formula & method & remark & ΔVth [V] \\
\hline
amorphous SiO2/HfO2 with an oxide layer of 50% Gd and 50% Ta, at 10.9×10¹⁴ cations/cm² & ML-DFT-r2SCAN & a learned potential made the glass; this method failed a lab check; the HfO2 is largely crystalline & -0.209 \\
a-SiO2/(Yb,Ga)Ox/a-HfO2 (Yb:Ga = 75:25 in the interlayer) & ML-DFT-r2SCAN & a learned potential made the glass; this method failed a lab check; the HfO2 is largely crystalline & -0.182 \\
amorphous SiO2/HfO2 with an oxide layer of 75% Tb and 25% P & ML-DFT-r2SCAN & a learned potential made the glass; this method failed a lab check; the HfO2 is largely crystalline & -0.359 \\
a-SiO2/(C,Ce)Ox/a-HfO2 (C:Ce = 75:25 in the interlayer) & ML-DFT-r2SCAN & a learned potential made the glass; this method failed a lab check; the HfO2 is largely crystalline & -0.655 \\
a-SiO2/(Ti,Rb)Ox/a-HfO2 (Ti:Rb = 75:25 in the interlayer) & ML-DFT-r2SCAN & a learned potential made the glass; this method failed a lab check; the HfO2 is largely crystalline & -0.692 \\
a-SiO2/(Sn,Ta)Ox/a-HfO2 (Sn:Ta = 50:50 in the interlayer) & ML-DFT-r2SCAN & a learned potential made the glass; this method failed a lab check; the HfO2 is largely crystalline & -0.168 \\
a-SiO2/(Sn,V)Ox/a-HfO2 (Sn:V = 50:50 in the interlayer) & ML-DFT-r2SCAN & a learned potential made the glass; this method failed a lab check; the HfO2 is largely crystalline & -0.144 \\
amorphous SiO2–HfO2 dielectric stack whose La–Lu–O interlayer contains 10.9×10¹⁴ cations per square centimetre (50% La and 50% Lu) & ML-DFT-r2SCAN & a learned potential made the glass; this method failed a lab check; the HfO2 is largely crystalline & -0.449 \\
amorphous SiO2–HfO2 dielectric stack whose Ga–La–O interlayer contains 10.9×10¹⁴ cations per square centimetre (50% Ga and 50% La) & ML-DFT-r2SCAN & a learned potential made the glass; this method failed a lab check; the HfO2 is largely crystalline & -0.357 \\
a-SiO2/(Ga,Nd)Ox/a-HfO2 (Ga:Nd = 75:25 in the interlayer) & ML-DFT-r2SCAN & a learned potential made the glass; this method failed a lab check; the HfO2 is largely crystalline & -0.122 \\
a-SiO2/(Ac,Ta)Ox/a-HfO2 (Ac:Ta = 50:50 in the interlayer) & ML-DFT-r2SCAN & a learned potential made the glass; this method failed a lab check; the HfO2 is largely crystalline & -0.376 \\
amorphous SiO2/HfO2 stack with a layer of aluminum oxide at a cation areal density of 10.9×10¹⁴ cm⁻² & ML-DFT-r2SCAN & a learned potential made the glass; this method failed a lab check; the HfO2 is largely crystalline & 0.200 \\
a-SiO2/(Sr,V)Ox/a-HfO2 (Sr:V = 50:50 in the interlayer) & ML-DFT-r2SCAN & a learned potential made the glass; this method failed a lab check; the HfO2 is largely crystalline & -0.622 \\
a-SiO2/(Sn,Be)Ox/a-HfO2 (Sn:Be = 75:25 in the interlayer) & ML-DFT-r2SCAN & a learned potential made the glass; this method failed a lab check; the HfO2 is largely crystalline & 0.003 \\
amorphous SiO2/HfO2 with an oxide layer of 75% La and 25% W & ML-DFT-r2SCAN & a learned potential made the glass; this method failed a lab check; the HfO2 is largely crystalline & -0.503 \\
a-SiO2/(Al,Pb)Ox/a-HfO2 (Al:Pb = 75:25 in the interlayer) & ML-DFT-r2SCAN & a learned potential made the glass; this method failed a lab check; the HfO2 is largely crystalline & -0.209 \\
amorphous SiO2/HfO2 with an oxide layer of 50% Gd and 50% Sr & ML-DFT-r2SCAN & a learned potential made the glass; this method failed a lab check; the HfO2 is largely crystalline & -0.859 \\
a-SiO2/(Cs,Nb)Ox/a-HfO2 (Cs:Nb = 50:50 in the interlayer) & ML-DFT-r2SCAN & a learned potential made the glass; this method failed a lab check; the HfO2 is largely crystalline & -1.214 \\
a-SiO2/(Ga,Al)Ox/a-HfO2 (Ga:Al = 75:25 in the interlayer) & ML-DFT-r2SCAN & a learned potential made the glass; this method failed a lab check; the HfO2 is largely crystalline & 0.151 \\
a-SiO2/(Eu,P)Ox/a-HfO2 (Eu:P = 50:50 in the interlayer) & ML-DFT-r2SCAN & a learned potential made the glass; this method failed a lab check; the HfO2 is largely crystalline & -0.412 \\
a-SiO2/(Ba,Sn)Ox/a-HfO2 (Ba:Sn = 50:50 in the interlayer) & ML-DFT-r2SCAN & a learned potential made the glass; this method failed a lab check; the HfO2 is largely crystalline & -0.796 \\
a-SiO2/(C,Te)Ox/a-HfO2 (C:Te = 50:50 in the interlayer) & ML-DFT-r2SCAN & a learned potential made the glass; this method failed a lab check; the HfO2 is largely crystalline & -0.916 \\
a-SiO2/(Y,Mo)Ox/a-HfO2 (Y:Mo = 75:25 in the interlayer) & ML-DFT-r2SCAN & a learned potential made the glass; this method failed a lab check; the HfO2 is largely crystalline & -0.318 \\
amorphous SiO2/HfO2 with an oxide layer of 50% Ce and 50% Ge & ML-DFT-r2SCAN & a learned potential made the glass; this method failed a lab check; the HfO2 is largely crystalline & -0.401 \\
a-SiO2/(Te,Nb)Ox/a-HfO2 (Te:Nb = 50:50 in the interlayer) & ML-DFT-r2SCAN & a learned potential made the glass; this method failed a lab check; the HfO2 is largely crystalline & -0.655 \\
amorphous SiO2/HfO2 with a dipole layer of Th oxide & ML-DFT-r2SCAN & a learned potential made the glass; this method failed a lab check; the HfO2 is largely crystalline & -0.413 \\
a-SiO2/(Eu,Cs)Ox/a-HfO2 (Eu:Cs = 75:25 in the interlayer) & ML-DFT-r2SCAN & a learned potential made the glass; this method failed a lab check; the HfO2 is largely crystalline & -0.820 \\
a-SiO2/(B,Ge)Ox/a-HfO2 (B:Ge = 50:50 in the interlayer) & ML-DFT-r2SCAN & a learned potential made the glass; this method failed a lab check; the HfO2 is largely crystalline & -0.146 \\
a-SiO2/(Pb,Mg)Ox/a-HfO2 (Pb:Mg = 75:25 in the interlayer) & ML-DFT-r2SCAN & a learned potential made the glass; this method failed a lab check; the HfO2 is largely crystalline & -0.817 \\
a-SiO2/(Pr,Ta)Ox/a-HfO2 (Pr:Ta = 50:50 in the interlayer) & ML-DFT-r2SCAN & a learned potential made the glass; this method failed a lab check; the HfO2 is largely crystalline & -0.326 \\
amorphous SiO2/HfO2 with an oxide layer of 50% Nb and 50% Te & ML-DFT-r2SCAN & a learned potential made the glass; this method failed a lab check; the HfO2 is largely crystalline & -0.635 \\
a-SiO2/(P,Be)Ox/a-HfO2 (P:Be = 75:25 in the interlayer) & ML-DFT-r2SCAN & a learned potential made the glass; this method failed a lab check; the HfO2 is largely crystalline & -0.312 \\